Machine-learning estimates for possibly hypothetical materials (not first-principles results):

We ran ML-HSE06+SOC on the junction between InAs and Hg₀.₄₃₇₅Zn₀.₅Mg₀.₀₆₂₅S₀.₈₇₅Te₀.₁₂₅, pseudomorphic on GaP₀.₉₃₇₅Sb₀.₀₆₂₅(110) (remark: this method failed a lab check) and found that its valence band offset Ev(InAs) − Ev(Hg₀.₄₃₇₅Zn₀.₅Mg₀.₀₆₂₅S₀.₈₇₅Te₀.₁₂₅) is 1.13 eV.
When PdNiV₂Mg₁₂O₁₆ (P4/mmm) is calculated with ML-GW (G0W0@HSE06), the predicted band-gap energy is 1.52 eV.
When amorphous Si₀.₉₁Sr₀.₀₉OxNy (N/(N+O) = 0.27) is calculated with an ML model of a learned potential, the volumetric mass density is 2.70 g cm⁻³.
When W(110) on Ni2Si(210) (Co2Si structure) is calculated with ML-r2SCAN+rVV10 (remark: this method failed a lab check), the work of separation is 4.84 J m⁻².
When F on O's site in C20H14O2 (P-1) is calculated with ML-r2SCAN+rVV10 with HSE06 band edges (remark: further charges may be stable), the transition level ε(1+/0) measured from the VBM is 1.25 eV.
We ran ML-r2SCAN+rVV10 on the (100) facet of CsAgMgS₂ (cesium silver magnesium sulfide) (Cmme) and found that its valence band maximum below the vacuum level is 4.36 eV.
We ran ML-r2SCAN+rVV10 with HSE06 band edges on Sn(100) on a KBr(001) substrate and found that its n-type barrier height is 2.71 eV.
We ran ML-r2SCAN meta-GGA on TaAsO₄ (I4₁/amd) and found that its high-frequency dielectric constant ε∞ (r2SCAN) is 5.01.
When Zn as a dilute alloying solute in Rh (rhodium metal) (P6₃/mmc) is calculated with ML-r2SCAN meta-GGA, the solution enthalpy referenced to the pure solute element is -0.56 eV.
When YI3 (C2/m) is calculated with ML-r2SCAN+rVV10, the formation energy is -1.62 eV per atom.
We ran ML-HSE06+SOC on the junction between Hg₀.₅₆₂₅Zn₀.₄₃₇₅S and GaAs, pseudomorphic on In₀.₅Al₀.₅P(001) (remark: this method failed a lab check) and found that its conduction band offset Ec(GaAs) − Ec(Hg₀.₅₆₂₅Zn₀.₄₃₇₅S) is 0.77 eV.
When Li_Ca in CaSO₄ (calcium sulfate) (Cmcm) is calculated with ML-r2SCAN with HSE06 band edges (remark: further charges may be stable), the transition level ε(0/1-) measured from the VBM is 1.69 eV.
We ran ML-r2SCAN+rVV10 on Fm-3m Cu(111) on R-3m YOF(0001) (remark: this method failed a lab check) and found that its work of separation is 0.46 J m⁻².
We ran ML-HSE06 hybrid DFT on Hᵢ in SnS₂ (tin disulfide) (P6₃mc) (remark: further charges may be stable) and found that its transition level ε(1+/0) measured from the VBM is 2.05 eV.
When Na2FPO3·5H2O (Pmn21) is calculated with ML-r2SCAN and r2SCAN+rVV10, the static relative permittivity is 4.93.
We ran ML-r2SCAN+rVV10 on KInTe₂ (potassium indium telluride) (I4/mcm) (remark: without LO-TO splitting) and found that its top zone-centre optical mode is 190 cm⁻¹.
When paired Ge-on-Zn and Zn-on-Ge antisites in NiZnGe (nickel zinc germanide) (F4̄3m) (charge: 0) is calculated with ML-r2SCAN meta-GGA, the site-exchange energy for two neighboring atoms is 0.45 eV.
When In0.1875Ga0.8125As0.0625Sb0.9375/In0.125Al0.875As0.5Sb0.5 on AlSb(001) is calculated with ML-HSE06+SOC (remark: this method failed a lab check), the conduction band offset Ec(In₀.₁₂₅Al₀.₈₇₅As₀.₅Sb₀.₅) − Ec(In₀.₁₈₇₅Ga₀.₈₁₂₅As₀.₀₆₂₅Sb₀.₉₃₇₅) is 0.42 eV.
We ran ML-r2SCAN meta-GGA on Ta2WSb (P42/mmc) (remark: without LO-TO splitting) and found that its top zone-centre optical mode is 238 cm⁻¹.
When the (101̄) facet of SrB₂O₄ (strontium metaborate) (C2/c) is calculated with ML-r2SCAN meta-GGA, the valence band maximum below the vacuum level is 6.41 eV.
We ran ML-r2SCAN meta-GGA on amorphous SiO2/HfO2 with an oxide layer of 75% Y and 25% Hg (remark: a learned potential made the glass; this method failed a lab check; the HfO2 is largely crystalline) and found that its Vt shift is -0.673 V.
We ran ML-r2SCAN meta-GGA on the (100) facet of TeS₂ (tellurium disulfide) (C2) and found that its valence band maximum below the vacuum level is 5.58 eV.
When ScDy₃Ba₁₂B₁₂O₃₆ (P1̄) is calculated with ML-r2SCAN meta-GGA (remark: without LO-TO splitting), the top zone-centre optical mode is 1369 cm⁻¹.
When amorphous Ag₃₇Ge₁₁Te₄₃Ti₉ is calculated with ML-r2SCAN+rVV10 (remark: a learned potential made the glass), the formation energy relative to the pure elements is -0.07 eV per atom.
We ran ML-r2SCAN meta-GGA on the (112̄8) facet of ScMnC₂ (scandium manganese carbide) (P6₃/mmc) and found that its WF is 3.51 eV.
We ran ML-r2SCAN meta-GGA on CaMg₁₄Zr intermetallic (P4/mmm) and found that its formation energy is 0.03 eV per atom.
When Al₂Mg₄C₂O₁₁ (C2) is calculated with ML-HSE06 hybrid DFT, the high-frequency relative permittivity is 2.73.
We ran ML-r2SCAN meta-GGA on amorphous Zn60Ga25W15 oxide (remark: a learned potential made the glass) and found that its ε(0) is 13.0.
When SiC(110) (F4̄3m) covered by rhombohedral CuInO₂(112̄0) is calculated with ML-r2SCAN+rVV10 with HSE06 band edges, the valence band offset Ev(CuInO₂) − Ev(SiC) is 0.06 eV.
When amorphous Ti87Zn13 oxide is calculated with ML-r2SCAN+rVV10 (remark: a learned potential made the glass), the formation energy relative to the pure elements is -3.14 eV per atom.
When CoCrO₄ (cobalt chromate) (Cmcm) is calculated with ML-HSE06, on the structure from r2SCAN+U, the high-frequency relative permittivity is 4.65.
When amorphous Mg59P6Si7S28 is calculated with ML-r2SCAN+rVV10 (remark: a learned potential made the glass), the modulus of elasticity is 58 GPa.